Rough figures, taken from calculations and perturbed at random.

The binding energy (positive if they attract) (Fermi level at the conduction band's bottom) obtained with approximate DFT-HSE06 for Re replacing W adjacent to a S vacancy in 2H-tungsten(IV) sulfide (remark: the donor level of Re_W is probably too deep) is 1.1 eV.
Within the approximate DFT-HSE06 approximation, the binding energy (positive if they attract) (Fermi level at mid-gap) for substitutional As adjacent to substitutional P in cubic diamond (carbon) (remark: As_C–P_C(0) has rearranged away from the named sites; the host may rearrange around As_C–P_C(0)) takes the value -2.6 eV.
Density functional theory with approximate DFT-HSE06 puts the binding energy (positive if they attract) (La_Zr(+1) + Y_Zr(+1) → La_Zr–Y_Zr(+2)) for La replacing Zr adjacent to Y replacing Zr in monoclinic zirconium(IV) oxide (#14) (remark: the host may rearrange around La_Zr–Y_Zr(+2); the host may rearrange around La_Zr(+1); the host may rearrange around Y_Zr(+1)) at about 1.17 eV.
In the approximate DFT-HSE06 description of Hf replacing Al adjacent to the H interstitial in AlN (aluminium nitride), the binding energy (positive if they attract) (Fermi level at the valence band's top) is -0.50 eV.
The approximate DFT-HSE06 value of the binding energy (positive if they attract) (Be_Ga(-1) + Te_As(+1) → Be_Ga–Te_As(0)) for Be on Ga's site next to Te on As's site in CuAu-I ordered InGaAs2 (P-4m2, an ordered alloy) is about 0.2 eV.
With exchange and correlation described by approximate DFT-r2SCAN, the binding energy (positive if they attract) (In_Zn(+1) + H_i(+1) → In_Zn–H_i(+2)) for In replacing Zn adjacent to the H interstitial in ZnSe (zinc monoselenide) is about -0.15 eV.
Modelling In on Sn's site next to N on O's site in rutile SnO2 (P42/mnm) with approximate DFT-HSE06, one finds that the binding energy (positive if they attract) (Fermi level at mid-gap) is 0.01 eV.
The binding energy (positive if they attract) (La_Hf(+1) + S_O(+6) → La_Hf–S_O(+7)) obtained with approximate PBE0 for La replacing Hf adjacent to S replacing O in monoclinic hafnium(IV) oxide (remark: the host may rearrange around La_Hf–S_O(+7); La_Hf–S_O(+7) may not be converged; the host may rearrange around La_Hf(+1); the host may rearrange around S_O(+6); S_O(+6) may not be converged; a level of La_Hf–S_O may be missing) is about 1.0 eV.
At the approximate DFT-r2SCAN level, the binding energy (positive if they attract) (Ge_Ga(+1) + Sn_Ga(+1) → Ge_Ga–Sn_Ga(+2)) for Ge replacing Ga adjacent to Sn replacing Ga in GaN (gallium mononitride) is about -0.14 eV.
Question: For B replacing Ga adjacent to a N self-interstitial in GaN (gallium mononitride), what is the binding energy (positive if they attract) (B_Ga(0) + N_i(+1) → B_Ga–N_i(+1)) in approximate DFT-HSE06? Answer: about 1.0 eV.
The binding energy (positive if they attract) (Ta_Sn(+1) + v_Sn(0) + h⁺ → Ta_Sn–v_Sn(+2)) for Ta replacing Sn adjacent to a Sn vacancy in rutile tin(IV) oxide (#136) (remark: Ta_Sn–v_Sn(+2) can rearrange into a lower defect; the host may rearrange around Ta_Sn–v_Sn(+2); a lower state of Ta_Sn–v_Sn(+2) may be missing; Ta_Sn–v_Sn can rearrange into a lower defect; v_Sn(0) can rearrange into a lower defect; the host may rearrange around v_Sn(0); v_Sn can rearrange into a lower defect), according to approximate DFT-HSE06, is 2.85 eV.
